Estimated by a model fitted to DFT

Compound  Theory  Remark  Work of separation [J/m²]
TiN(001) on ZrSi2(001) (C49 structure)  ML-predicted r2SCAN+rVV10  this method has passed no lab check, and failed one on pairs that react  1.79
P213 CoSi(110) on I41/amd Mo2N(001)  ML-predicted r2SCAN+rVV10  -  3.26